Values estimated by a neural network for known or invented materials (not calculations)

We ran ML-r2SCAN on intermetallic Sr₂Ni₂Zn in Immm and found that its absorptive part of the interband relative permittivity at 5 eV is 2.83.
When tantalum trisulfide in C2/m is calculated with ML-r²SCAN+rVV10, the absorptive part of the interband relative permittivity at 5 eV is 10.3.
We ran ML-r2SCAN on SrScZn2Al2 in P-3m1 and found that its absorptive part of the interband relative permittivity at 5 eV is 6.62.
When intermetallic CaLaAuZn in P4mm is calculated with ML-r2SCAN, the absorptive part of the interband relative permittivity at 5 eV is 6.12.
When Ta2Pd6ZnAs in C2/m is calculated with ML-r2SCAN, the absorptive part of the interband relative permittivity at 5 eV is 8.9.
We ran ML-r2SCAN on intermetallic Sc₃CuNb₃Mn₂ in P-62m and found that its absorptive part of the interband relative permittivity at 5 eV is 7.79.
We ran ML-r2SCAN on intermetallic ZrMgSn in P4mm and found that its absorptive part of the interband relative permittivity at 5 eV is 10.8.
When intermetallic Nb₅Cr₄Co in P4/mmm is calculated with ML-r2SCAN, the absorptive part of the interband relative permittivity at 5 eV is 15.2.
We ran ML-r2SCAN on YNiRuSn2 in I-4m2 and found that its absorptive part of the interband relative permittivity at 5 eV is 8.49.
When intermetallic CaRu₂Ga₆ in Immm is calculated with ML-r2SCAN, the absorptive part of the interband relative permittivity at 5 eV is 10.2.
When In8Tm2Au3 in Cmmm is calculated with ML-r2SCAN, the absorptive part of the interband relative permittivity at 5 eV is 4.37.
We ran ML-r2SCAN on Cr₅Fe₅Ge₂W₁₂ in P3m1 and found that its absorptive part of the interband relative permittivity at 5 eV is 15.7.
We ran ML-r2SCAN on Mg₂Ni₂Si₃ (magnesium nickel silicide) in C2/m and found that its absorptive part of the interband relative permittivity at 5 eV is 9.6.
We ran ML-r2SCAN on intermetallic Y₃Ni₂Au in P4/mmm and found that its absorptive part of the interband relative permittivity at 5 eV is 8.6.
When intermetallic La₂LiBi₅ in Cmmm is calculated with ML-r²SCAN+rVV10, the absorptive part of the interband relative permittivity at 5 eV is 6.96.
When CoSb₂Te₁₀As₂H in Fm-3m is calculated with ML-r²SCAN+rVV10, the absorptive part of the interband relative permittivity at 5 eV is 4.44.
We ran ML-r2SCAN on Pt₅ZnGe (platinum zinc germanide) in P4/mmm and found that its absorptive part of the interband relative permittivity at 5 eV is 6.07.
We ran ML-r2SCAN on Ca3InSiB3Pd4 in Pnma and found that its absorptive part of the interband relative permittivity at 5 eV is 5.61.
When Zr₆Nb₃S₁₁ (zirconium niobium sulfide) in Amm2 is calculated with ML-r²SCAN+rVV10, the absorptive part of the interband relative permittivity at 5 eV is 8.48.
We ran ML-r2SCAN on intermetallic HfNiGa in P6₃/mmc and found that its absorptive part of the interband relative permittivity at 5 eV is 10.2.
When HfRh₂Ge₂ (hafnium rhodium germanide) in I4/mmm is calculated with ML-r2SCAN, the absorptive part of the interband relative permittivity at 5 eV is 9.2.
We ran ML-r2SCAN on YMgZn3 in Cmcm and found that its absorptive part of the interband relative permittivity at 5 eV is 5.71.
We ran ML-r2SCAN on intermetallic La₂IrAu₃Ga₄ in P-4m2 and found that its absorptive part of the interband relative permittivity at 5 eV is 8.02.
When intermetallic Hf₂RuZn in P4/mmm is calculated with ML-r2SCAN, the absorptive part of the interband relative permittivity at 5 eV is 11.5.
We ran ML-r2SCAN on SnPdSi (tin palladium silicide) in C2 and found that its absorptive part of the interband relative permittivity at 5 eV is 7.81.
We ran ML-r²SCAN+rVV10 on SrNd3Sb4 in Pm-3m and found that its absorptive part of the interband relative permittivity at 5 eV is 8.7.
When intermetallic Ga₆Fe₃Co₂₉Pd₂ in Fddd is calculated with ML-r2SCAN, the absorptive part of the interband relative permittivity at 5 eV is 6.01.
When intermetallic CaPd₂Al₅ in Immm is calculated with ML-r2SCAN, the absorptive part of the interband relative permittivity at 5 eV is 5.19.
We ran ML-r2SCAN on Fe₄Pt₂O (iron platinum oxide) in P4/ncc and found that its absorptive part of the interband relative permittivity at 5 eV is 7.04.
We ran ML-r2SCAN on Mo3N2S in P63/mmc and found that its absorptive part of the interband relative permittivity at 5 eV is 9.5.
We ran ML-r2SCAN on Pt2Au in P-62m and found that its absorptive part of the interband relative permittivity at 5 eV is 5.31.
When Sn₃Se₂Te₆ in P-3 is calculated with ML-r²SCAN+rVV10, the absorptive part of the interband relative permittivity at 5 eV is 6.88.